| crystal | method | remark | material density [g/cm³] |
|---|---|---|---|
| Si0.93Sr0.07O0.772N0.772 glass | ML-r2SCAN+rVV10 | a learned potential made the glass | 2.87 |
| Sn39Ag8Ge13S40 glass | ML-r2SCAN+rVV10 | a learned potential made the glass | 4.93 |
| 46.3In2O3·37.4SiO2·16.3Al2O3 glass | ML-r2SCAN+rVV10 | a learned potential made the glass | 5.15 |
| Ag20Ge16S64 glass | ML-r2SCAN+rVV10 | a learned potential made the glass | 3.92 |
| amorphous Hf53Zr28La19 oxide | ML-r2SCAN+rVV10 | a learned potential made the glass | 7.69 |
| 65ZrO2·19TiO2·16SiO2 glass | ML-r2SCAN+rVV10 | a learned potential made the glass | 4.71 |
| Bi22Sb32Te24Se22 glass | ML-r2SCAN+rVV10 | a learned potential made the glass | 6.15 |
| amorphous Y0.57Si0.43O0.82N0.6 | ML-r2SCAN+rVV10 | a learned potential made the glass | 4.33 |
| non-crystalline La42Sr32Al26 | ML-r²SCAN | a learned potential made the glass | 4.30 |
| non-crystalline Fe47Ni32P21 | ML-r²SCAN | a learned potential made the glass | 7.48 |
| Al0.38Ta0.38Zr0.24O1.479N0.347 glass | ML-r2SCAN+rVV10 | a learned potential made the glass | 6.23 |
| 56.3SnO2·28.7ZrO2·8.6Bi2O3·6.3In2O3 glass | ML-r2SCAN+rVV10 | a learned potential made the glass | 6.60 |
| Ge12Si20S68 glass | ML-r2SCAN+rVV10 | a learned potential made the glass | 2.14 |
| 72.6SnO2·19.1Ga2O3·8.3In2O3 glass | ML-r2SCAN+rVV10 | a learned potential made the glass | 6.34 |
| Al0.85Hf0.08Zr0.07O0.804N0.514 glass | ML-r2SCAN+rVV10 | a learned potential made the glass | 4.04 |
| 27.4P2O5·54.8SiO2·17.8SrO glass | ML-r2SCAN+rVV10 | a learned potential made the glass | 2.67 |